{"compound": "Gd3MnAlS7", "space_group": "P63", "system": "(11-20) surface", "method": "ML-r2SCAN+rVV10", "ionization potential (IP) [eV]": 4.35}